crystal  symmetry  theory  modulus of rigidity [GPa]
GaIn3Fe2O9  R-3c  ML-r2SCAN+U  80
YSrSb  I4/mmm  ML-DFT-LDA  27.9
Zn2Pa3MgNaO11  R-3m  ML-r2SCAN+rVV10  52
AgPt3Ca2Si4  P-4m2  ML-DFT (PBEsol)  42.9
Ni6WRu  P4/mmm  ML-r2SCAN meta-GGA  105
Pd2RhY8  C2/m  ML-r2SCAN meta-GGA  22.7
Ru6Cu3Zn3V5Zr  Cmm2  ML-r2SCAN meta-GGA  86
Ti6GeC4As  P-6m2  ML-r2SCAN meta-GGA  129